Q: What does ML-r²SCAN give for Dy4Ta3NbGe4O24 (Pnma) (temperature: 300)?
A: The Tr(κL)/3 of the isotopically pure material at 300 K (BTE, r2SCAN functional) is 3.7 W m⁻¹ K⁻¹.

Task: estimate the ML-r²SCAN result for LuGaHfO5 (Pnma) (at T = 300 K).
Answer: lattice thermal conductivity κl in the absence of isotopic disorder 6.1 W m⁻¹ K⁻¹

Q: What does ML-r²SCAN give for Ga2GeSe (I-42d)?
A: The Tr(κL)/3 of the isotopically pure material at 300 K (BTE, r2SCAN functional) is 9.8 W m⁻¹ K⁻¹.

Q: What does ML-r²SCAN give for BaCaTaN3 (Cmcm)?
A: The Tr(κL)/3 of the isotopically pure material at 300 K (BTE, r2SCAN functional) is 5.6 W m⁻¹ K⁻¹.